{"formula": "1L TiS3 supported on AuIn2 (111)", "xc": "ML-r²SCAN+rVV10 with HSE06 band edges", "remark": "this method failed a lab check", "electron barrier [eV]": 0.2}
{"formula": "Ru (0001) coating on YAlO3 (001)", "xc": "ML-r²SCAN+rVV10 with HSE06 band edges", "electron barrier [eV]": 3.5}
{"formula": "amorphous Hf51Mg49 oxynitride with 23% N", "xc": "ML-r²SCAN+rVV10", "remark": "a learned potential made the glass", "Young's modulus [GPa]": 144}
{"formula": "Cu13Ag2", "sg": "P-1", "xc": "ML-r²SCAN", "plasma frequency [eV]": 7.9}
{"formula": "trigonal Th2HfO6", "sg": "P-3m1, no. 164", "case": "C_O defect", "xc": "ML-r²SCAN with HSE06 band edges", "remark": "further charges may be stable", "transition level above valence band (0/-1) [eV]": 2.9}
{"formula": "Ca2BiMnO6", "sg": "Cmc21", "xc": "ML-HSE06", "electronic permittivity": 3.9}
{"formula": "Nb (110) coating on MoN (10−10)", "xc": "ML-r²SCAN+rVV10", "remark": "this method failed a lab check", "work of separation [J/m²]": 4.2}
{"formula": "film of RhTe (10-10) on RbSmS2 (0001)", "xc": "ML-r²SCAN+rVV10 with HSE06 band edges", "remark": "this method failed a lab check; 4f levels left out", "electron barrier [eV]": 2.8}
{"formula": "GaSb/In0.0625Al0.9375As0.5625Sb0.4375 heterojunction, strained to InAs (001)", "xc": "ML-HSE06 with spin–orbit coupling", "remark": "this method failed a lab check", "electron barrier from the first layer into the second [eV]": 0.1}
{"formula": "monoclinic Na3WF7", "sg": "Cm, no. 8", "case": "(100) facet, from the bulk band edges", "xc": "ML-r²SCAN+U", "ionization potential [eV]": 4.8}
{"formula": "Na2LaBiTe4", "sg": "P2/m", "case": "(22-1) surface", "xc": "ML-r²SCAN+rVV10", "ionization potential [eV]": 5.0}
{"formula": "tetragonal Mg8Ge", "sg": "I4/mmm, no. 139", "xc": "ML-r²SCAN", "plasma frequency [eV]": 6.2}